# Machine-learning estimates for possibly hypothetical materials

(02-21)-oriented Hf5In2 surface (R-3m, #166) by ML-DFT (r2SCAN) => surface energy σ 1.74 J/m2
GeS3Si (Pmmm, #47) by ML-r²SCAN+D4 => bulk modulus 22.2 GPa
SiO2/HfO2 (amorphous, oxide dipole layer with V/Mo = 75/25) by ML-DFT (r2SCAN) (remark: a learned potential made the glass; this method failed a lab check; the HfO2 is largely crystalline) => threshold voltage shift ΔVth -0.239 V
monolayer ZrS3 on ZrSiSe by ML-r²SCAN+rVV10 with HSE06 band edges (remark: this method failed a lab check) => n-SBH 0.29 eV
(21-31)-oriented Ca2HfLa3 surface (R-3m, #166) by ML-DFT (r2SCAN) => work function φ 2.87 eV
GeO5SiZn (R3, #146) by ML-DD-r²SCANH with spin-orbit coupling => predicted Eg 6.96 eV
InGaAs (50% In)/In0.125Al0.875As0.5Sb0.5 heterojunction, pseudomorphic on GaAs0.6875Sb0.3125(001) by ML-HSE06 with spin–orbit coupling (remark: this method failed a lab check) => ΔEv (In0.5Ga0.5As relative to In0.125Al0.875As0.5Sb0.5) -0.11 eV
AlGeP3 (Pnma), (001) surface by ML-DFT (r2SCAN) => E_vac − E_VBM 5.15 eV
Cr3Ni9Y2 (I4/m, #87) by ML-DFT (r2SCAN) => bulk modulus 144 GPa
Ba5PtSe4 (P212121, #19), carriers: both by ML-HSE06 with spin-orbit coupling where it matters, averaged at 300 K, over all directions => average effective mass of holes with the HSE06 hybrid functional 1.77 m0
IrP2Si3 (P1, #1) by ML-hybrid DFT (HSE06) => ion-clamped dielectric constant 13.9
bilayer Ni2SbTe2 by ML-r²SCAN+rVV10 (remark: this method failed a lab check) => interlayer separation energy 0.423 J/m2
Au host with N solute at T = 550 K by ML-DFT (r2SCAN) => grain boundary segregation free energy -0.34 eV
Zn0.0625Cd0.9375Te/Hg0.4375Cd0.5625Te on CdTe(001) by ML-HSE06 with spin–orbit coupling (remark: this method failed a lab check) => ΔEv (Zn0.0625Cd0.9375Te relative to Hg0.4375Cd0.5625Te) -0.22 eV
(311)-oriented RhRuSc2 surface (Fm-3m, #225) by ML-r²SCAN+rVV10 => surface energy σ 2.44 J/m2
(131)-oriented B2Fe6Ga surface (C2/m, #12) by ML-DFT (r2SCAN) => surface energy σ 2.20 J/m2
PbZrO3/BaTiO3 heterojunction, pseudomorphic on LaScO3(001) by an ML model of a dielectric-dependent hybrid with spin–orbit coupling (remark: this method failed a lab check) => ΔEv (PbZrO3 relative to BaTiO3) 0.53 eV
S8SiV4 (F-43m, #216) by ML-r²SCAN+U and PBEsol+U => ion-clamped dielectric constant 11.3
Sc9Al6In10Sb15Rh5 (Fm-3m), neutral Sc vacancy, Sc-rich by ML-DFT (r2SCAN) => formation enthalpy 1.96 eV
Sr4PdAg (C2/c) by ML-DFT (r2SCAN) => plasma frequency ωp 2.50 eV
(111)-oriented magnesium selenide surface (P4222, #93) by ML-DFT (r2SCAN) => surface energy σ 0.52 J/m2
lithium triniobate (C2/c, #15), at 300 K by ML-DFT (r2SCAN) => isotopically pure lattice thermal conductivity 2.71 W m-1 K-1
BaTe(100)/LiRhO2(0001) heterostructure by ML-r²SCAN+rVV10 with HSE06 band edges => ΔEv (BaTe relative to LiRhO2) 0.91 eV
Ba3Bi2In2RaTe10 (C2/m, #12) by ML-r²SCAN+rVV10 => hole effective mass 0.77 m0
Hf6La3S2Se10 (P1, #1) by ML-r²SCAN+rVV10 => bulk modulus 82 GPa
single-layer PtS2 on a Co(10-10) electrode by ML-r²SCAN+rVV10 with HSE06 band edges (remark: this method failed a lab check) => n-SBH 1.31 eV
non-crystalline In0.44Zn0.34Si0.22Ox by ML-r²SCAN+rVV10 (remark: a learned potential made the glass) => dens. 5.48 g/cm^3
(11-20)-oriented CdO2Zn surface (P3m1, #156) by ML-DFT (r2SCAN) => E_vac − E_VBM 5.73 eV
ZnCdSe (12.5% Zn)/GaPSb (75% Sb) heterojunction, pseudomorphic on InP(001) by ML-HSE06 with spin–orbit coupling (remark: this method failed a lab check) => ΔEv (Zn0.125Cd0.875Se relative to GaP0.25Sb0.75) -1.28 eV
Zn3Cd3Hg4Se2S8 (I4), (110) surface by ML-DFT (r2SCAN) => surface energy σ 0.35 J/m2
single-layer GeS on a HfTe2 electrode by ML-r²SCAN+rVV10 => work of adhesion W_adh for rigid separation 0.27 J/m2
As32Ba3O56V (Pm, #6) by ML-DFT (r2SCAN) => predicted Eg 1.17 eV